Task: estimate the ML-RPBE result for the (010) surface of Cu5Ge3S (Cmcm).
Answer: adsorption energy of atomic hydrogen at the GGA-RPBE level 0.16 eV